Surrogate-model predictions (not simulated directly)

Formula	Space group	Functional	Imaginary part of the interband dielectric function at 2 eV
orthorhombic Zn<sub>5</sub>Mg<sub>7</sub>Ca	Imm2	ML-DFT-r2SCAN	19